Predictions of a model fitted to DFT for known or invented materials.

In<sub>3</sub>CuPt<sub>2</sub>La<sub>3</sub> (space group P-62m, No. 189) | ML-r²SCAN | interband part of Im ε(ω) at a photon energy of 1.25 eV: 35.4
YTi2Cu13Pt3 (space group P3) | ML-r²SCAN | interband part of Im ε(ω) at a photon energy of 1.25 eV: 34.9
RuMg<sub>2</sub> (space group I4/mmm, No. 139) | ML-r²SCAN | interband part of Im ε(ω) at a photon energy of 1.25 eV: 17.9
InOs<sub>3</sub>Ti<sub>4</sub> (space group P4/mmm, No. 123) | ML-r²SCAN | interband part of Im ε(ω) at a photon energy of 1.25 eV: 25.9
InGa<sub>2</sub>Pt<sub>4</sub>Ba (space group R-3m, No. 166) | ML-r²SCAN | interband part of Im ε(ω) at a photon energy of 1.25 eV: 25.5
Ir5AuPt4 (space group P4/mmm) | ML-r²SCAN | interband part of Im ε(ω) at a photon energy of 1.25 eV: 49.8
Ta3Ti3Mn2CoRh3 (space group P3) | ML-r²SCAN | interband part of Im ε(ω) at a photon energy of 1.25 eV: 35.5
Al<sub>2</sub>PdNb (space group P4/mmm, No. 123) | ML-r²SCAN | interband part of Im ε(ω) at a photon energy of 1.25 eV: 29.1
SnIr<sub>7</sub>Si<sub>2</sub> (space group I4/mmm, No. 139) | ML-r²SCAN | interband part of Im ε(ω) at a photon energy of 1.25 eV: 38.3
Sc8PtCu2 (space group C2/m) | ML-r2SCAN+rVV10 | interband part of Im ε(ω) at a photon energy of 1.25 eV: 30.2
Al<sub>2</sub>Pt<sub>3</sub>Zr (space group P6/mmm, No. 191) | ML-r²SCAN | interband part of Im ε(ω) at a photon energy of 1.25 eV: 20.3
AuAg<sub>4</sub>Y (space group F-43m, No. 216) | ML-r²SCAN | interband part of Im ε(ω) at a photon energy of 1.25 eV: 14.2
Si<sub>4</sub>ZnSC<sub>2</sub> (space group P-6m2, No. 187) | ML-r²SCAN | interband part of Im ε(ω) at a photon energy of 1.25 eV: 2.88
SnNiZrZn (space group Pmmm, No. 47) | ML-r²SCAN | interband part of Im ε(ω) at a photon energy of 1.25 eV: 21.6
Er3CoSi3 (space group C2/m) | ML-r²SCAN | interband part of Im ε(ω) at a photon energy of 1.25 eV: 21.0
Sn<sub>2</sub>Ga<sub>6</sub>In<sub>8</sub>Al<sub>3</sub>Y<sub>12</sub> (space group R-3m, No. 166) | ML-r²SCAN | interband part of Im ε(ω) at a photon energy of 1.25 eV: 34.9